Surrogate-model predictions

At the ML-predicted r2SCAN+rVV10 level, cubic PtP2(110) with a trigonal Si3N4(10-10) overlayer shows an interface separation energy of 1.9 J m⁻².